Approximate values from a learned model.

HfH2(112)/SiC2N4(100) interface by ML-r2SCAN+rVV10 with HSE06 band edges (remark: this method failed a lab check) -> electron barrier 2.75 eV
TbAs(100)/Ba4As2O(001) interface by ML-r2SCAN+rVV10 with HSE06 band edges (remark: this method failed a lab check; 4f levels left out) -> electron barrier 0.56 eV